Surrogate-model predictions

{"formula": "HfSiO4", "sg": "I41/amd", "case": "Cl_O-Y_Si pair", "xc": "estimated HSE06", "remark": "shallow levels aren't counted", "0/-2 level, VBM-referenced [eV]": 6.46}
{"formula": "zinc-blende SiGe", "sg": "F-43m", "case": "Ga_Si-H_Si pair, an ordered alloy", "xc": "ML-estimated HSE06", "stabilization energy of the pair in Ga_Si(-1) + H_Si(-1) → Ga_Si–H_Si(-2) [eV]": -0.04}
{"formula": "monoclinic HfO2", "sg": "P21/c", "case": "F-on-O substitution with one B atom in place of a host Hf atom as its nearest neighbour", "xc": "estimated HSE06", "remark": "shallow levels aren't counted", "distance of the +1/0 level below the conduction band [eV]": 4.98}
{"formula": "4H-SiC", "sg": "P63mc", "case": "Ga at a site normally held by Si next to Ag at a site normally held by Si", "xc": "ML-estimated HSE06", "complex binding energy for total charge -2 [eV]": -0.29}
{"formula": "alpha-Al2O3", "sg": "R-3c", "case": "nearest-neighbour pair of a single C atom replacing Al and an extra Al atom between lattice sites", "xc": "ML-HSE06", "remark": "shallow levels aren't counted", "thermodynamic charge transition level (+4/+2) from the valence band [eV]": 2.86}
{"formula": "HfZrO4", "sg": "Pc", "case": "nearest-neighbor pair of an In_Hf substitution and a C_Zr substitution, an ordered alloy", "xc": "ML-predicted HSE06", "remark": "shallow levels aren't counted", "transition level above valence band (-3/-5) [eV]": 5.04}
{"formula": "bixbyite Sc2O3", "case": "Zn substituting for Sc adjacent to one Ni atom in an interstitial position", "xc": "estimated HSE06", "binding energy of the neutral pair [eV]": 3.49}
{"formula": "crystalline InGaZnO4, with Ga and Zn ordered in rows", "case": "nearest-neighbor pair of substitutional Mg on the Ga sublattice and substitutional Ba on the Zn sublattice", "xc": "ML-estimated HSE06", "complex binding energy, Ba_Zn(+1) + Mg_Ga(-1) → Ba_Zn–Mg_Ga(0) [eV]": 0.51}
{"formula": "BeO", "case": "mobile interstitial Ti in charge state +3, wurtzite", "xc": "estimated r2SCAN", "migration barrier [eV]": 1.95}
{"formula": "α-SnO", "case": "Re on Sn's site next to Sr on Sn's site", "xc": "ML-predicted HSE06", "binding energy in the neutral charge state [eV]": 0.17}
{"formula": "zinc-blende ZnS", "case": "Ta on interstitial sites, q = +3", "xc": "ML-HSE06", "rate-limiting migration barrier [eV]": 1.41}
{"formula": "rutile GeO2", "sg": "P42/mnm", "case": "F_i defect directly beside Ca substituting for Ge", "xc": "ML-predicted HSE06", "remark": "shallow levels aren't counted", "+1/0 level relative to the VBM [eV]": 0.39}
{"formula": "2H-AlN", "case": "first-neighbour pair formed by the Zr_Al substitutional defect and substitutional Cl on the N site", "xc": "ML-estimated HSE06", "binding energy associated with Cl_N(0) + Zr_Al(0) → Cl_N–Zr_Al(0) [eV]": 1.35}
{"formula": "anatase TiO2", "case": "interstitial Fe next to an extra, interstitial Li atom", "xc": "ML-estimated HSE06", "binding energy of the +2 complex [eV]": -0.07}
{"formula": "bixbyite In2O3", "case": "first-neighbour pair formed by the Zn_In substitutional defect and substitutional Ta on the In site", "xc": "surrogate HSE06", "pair binding energy (Ta_In(+2) + Zn_In(0) → Ta_In–Zn_In(+2)) [eV]": 0.39}
{"formula": "germanium", "case": "complex of interstitial N and a single B atom replacing Ge at nearest-neighbour separation", "xc": "ML-predicted HSE06", "binding energy (positive if they attract) (B_Ge(-1) + N_i(0) → B_Ge–N_i(-1)) [eV]": 0.65}